Neural-network predictions for materials that may not exist (not simulated directly)

compound; symmetry; theory; remark; result
monoclinic Ba3Si8P14; P21/c; ML-DFT (r2SCAN); -; shear modulus of elasticity 37.1 GPa
Pd4S (100)/AlAs (111)A interface, coincidence cell 2; -; ML-r²SCAN+rVV10; this method failed a lab check; work of separation per unit area 2.89 J m-2